A fitted model's guesses for materials that may not exist (not simulated directly).

[ML-r²SCAN+rVV10] Fe3Al2Si4(010) on top of MoO3(100), coincidence cell 2: interfacial dipole = -2.74 eV
[ML-r²SCAN + SOC] orthorhombic Cs4Rb2V4O13 (space group Cmm2, no. 35): valence-band linear Rashba/Dresselhaus spin-splitting coefficient = 0.0409 eV Å
[ML-r²SCAN+rVV10 with HSE06 band edges] monoclinic Pb2S5 (space group C2, no. 5), Tb-on-Pb substitution, in the growth limit that most favours this defect (remark: further charges may be stable): energy of formation for net charge 0 with the electron chemical potential at the VBM = 1.29 eV
[ML-r2SCAN] rhombohedral MgTi(CO3)2 (space group R-3, no. 148): reflectance R (hν < E_g) = 0.093
[ML-r2SCAN] monoclinic Hf2ZrFe3Pd18 (space group C2/m, no. 12): smallest intraband plasma frequency = 2.50 eV
[ML-r²SCAN+U shifted to the HSE06 gap] orthorhombic Fe4Sb7O8F13 (space group C222, no. 21): long-wavelength limit of the optical refractive index n_∞ = 1.86
[ML-r2SCAN] NaAgF (space group Pnma): ρλ along the worst axis = 320 ×10⁻¹⁶ Ω m²
[ML-r2SCAN] orthorhombic Ir2MgSiS4 (space group Fmm2, no. 42), T = 300 K: heat-capacity-weighted phonon–phonon linewidth in per cent of frequency = 1.19
[ML-r2SCAN] Hf6Ta3Te10Pd9Pt2 (space group P4/mmm): intensity reflection coefficient at 450 nm = 42.7 %
[ML-r2SCAN] tetragonal Ni5PtGe (space group P4/mmm, no. 123): N(E_F) = 1.03 per eV per atom
[ML-r²SCAN shifted to the HSE06 gap] monoclinic Y2(SO4)3 (yttrium sulphate) (space group C2/c, no. 15): estimated absorption edge offset above E_g = 0.102 eV
[ML-r²SCAN+U] trigonal RbAc3Mn2O9 (space group P-3m1, no. 164): m_e* along c = 1.70 m_e
[ML-r2SCAN] orthorhombic Rb2EuCuH6O2 (space group Pna21, no. 33): estimated V(dE_g/dV) = -1.06 eV
[ML-r2SCAN] melt-quenched amorphous Mo0.41Pt0.02N0.57 (remark: a learned potential made the glass): avg. bond length = 2.359 Å
[ML-r²SCAN shifted to the HSE06 gap] CaAmHf2O8 (space group I-4m2): 589 nm absorption coefficient due to k-conserving transitions = 2.0 per μm
[ML-r2SCAN] tetragonal La2ScPt9 (space group P4/mmm, no. 123): smallest eigenvalue of the unscreened plasma frequency tensor = 3.81 eV